Estimates from a network trained on simulations for real and hypothetical materials.

Calculations on WIr4Pb in I4/mmm, tetragonal with ML-r2SCAN meta-GGA yield a K of 122 GPa.
With ML-r2SCAN meta-GGA, we obtain for Ca3ScRh8 in R3m, rhombohedral a K of 149 GPa.
Calculations on Ta4RhSi in P4/mcc, tetragonal with ML-r2SCAN meta-GGA yield a K of 234 GPa.
Calculations on Ba2NiMg3Ge4 in Pnn2 with ML-r2SCAN meta-GGA yield a K of 51 GPa.